Predictions of a model fitted to DFT for known or invented materials (not simulated directly).

formula; space group; functional; remark; predicted band gap with spin-orbit coupling [eV]
orthorhombic Y2Sr3Sb3; Cmcm, #63; ML-r2SCAN; -; 0.00
trigonal Sc8CP3Au4; P3m1, #156; ML-r2SCAN; -; 0.00
rhombohedral WDy6O12; R-3, #148; ML-HSE06; 4f levels left out; 4.38
Ag2GaBS4; I-4; ML-HSE06; -; 2.81